Rough figures, taken from calculations and perturbed at random

| Compound | Symmetry | System | Functional | Remark | Result |
|---|---|---|---|---|---|
| monoclinic ZrO2 | - | complex of Ca at a site normally held by Zr and C substituting for O at nearest-neighbour separation | approximate HSE06 | the host may rearrange around C_O–Ca_Zr(+1) | transition level above valence band (+1/-1) 3.6 eV |
| fluorite CaF2 | - | nearest-neighbour pair of an interstitial H atom and F at an interstitial site | approximate HSE06 | - | ε(0/-2) above the valence band maximum 7.05 eV |
| wurtzite AlN | P63mc | oxygen substituting for nitrogen paired with oxygen at a nitrogen site | approximate HSE06 | - | transition level above valence band (+2/0) 4.58 eV |
| zircon-type HfSiO4 | - | B-on-Si substitution and F on the O sublattice on neighbouring sites | approximate HSE06 | - | transition level above valence band (0/-2) 6.45 eV |
| bulk 2H-WS2 | - | W vacancy | approximate HSE06 | - | energy of the 0/-1 transition above the valence band top 0.12 eV |
| 4H-SiC | - | one N atom in place of a host C atom immediately neighbouring F on the C sublattice | approximate HSE06 | - | thermodynamic charge transition level (+2/0) from the valence band 2.42 eV |
| o-HfO2 | Pca21 | C substituting for O paired with substitutional Y on the Hf sublattice | approximate HSE06 | - | transition level above valence band (-1/-2) 3.59 eV |
| β-Ga2O3 | - | Li at a Ga site | approximate HSE06 | - | transition level for -1/-2 relative to the VBM 1.52 eV |